ML-DFT-r2SCAN predicts that GaMgRu (Cmce, orthorhombic) has a plasma energy ħω_p of 3.49 eV. ML-r2SCAN+U+rVV10 gives Fe₃₂O₃₅ (P1, triclinic) a predicted energy band gap of 1.04 eV. ML-DFT-r2SCAN predicts that a neutral nitrogen vacancy defect (Vac_N) in Ti₂₂N₂₉ (C2/m, monoclinic) (N-rich) has a formation enthalpy of -0.47 eV. ML-r2SCAN+rVV10 predicts that scandium borate (101̄1) (R3̄c) on top of hafnium (100) (Fd3̄m) (remark: this method failed a lab check) has a work of separation of 1.92 J/m^2. ML-DFT-r2SCAN gives PdAu₇Ga₂Sb₂ (I4/mmm, tetragonal) a predicted energy band gap of 0.00 eV. ML-r2SCAN+rVV10 gives aluminum arsenide (100) (F4̄3m) on top of InGaO₃ (0001) (P6₃/mmc) (remark: this method failed a lab check) a work of separation of 2.02 J/m^2. ML-r2SCAN+rVV10 predicts that amorphous B84Si16 at 2.507 g/cm³ (remark: a learned potential made the glass) has a formation energy per atom of 0.26 eV/atom. ML-DFT-r2SCAN gives the largely disordered lanthanum/a-SiO₂ interface (remark: a learned potential made the glass; this method failed a lab check) an EWF of 3.10 eV. ML-DFT-r2SCAN predicts that a dilute solid solution of rhodium in Ir (P6₃/mmc, hexagonal) has an enthalpy of solution from the pure element of -0.05 eV. ML-r2SCAN+rVV10 predicts that BL Hg₃AsSe₄I (remark: this method failed a lab check) has a work of separation of 0.314 J/m^2. ML-r2SCAN+rVV10 predicts that amorphous 74.2SiO₂-14.5B₂O₃-10.1Al₂O₃-1.3Na₂O (mol%) (remark: a learned potential made the glass) has a Young's modulus of 57 GPa. ML-DFT-r2SCAN gives MgUC2 (P42/m) a static k value of 33.0.